Crystal & Method & Remark & Predicted optical band gap E$_{g}$ from the Tauc plot [eV] \\
\hline
Sb$_{28}$P$_{31}$Se$_{27}$S$_{14}$ glass & ML-r2SCAN with HSE06's shift & a learned potential made the glass; this method failed a lab check & 1.0 \\